Crystal & Space group & System & Theory & Result \\
\hline
BaGa2SnS6 & C2/c & - & ML-r²SCAN+rVV10 & average LTC at 300 K excluding isotope scattering, from r2SCAN Boltzmann transport calculations 1.52 W/mK \\
Sr3As8Te3 & P21/m & - & ML-r²SCAN+rVV10 & average LTC at 300 K excluding isotope scattering, from r2SCAN Boltzmann transport calculations 0.97 W/mK \\
IrTiSrO$_6$ & #149 & at 300 K & ML-DFT-r2SCAN & monoisotopic lattice thermal conductivity 3.9 W/mK \\
SiGeC$_4$O$_{10}$ & #60 & at 300 K & ML-DFT-r2SCAN & monoisotopic lattice thermal conductivity 1.44 W/mK \\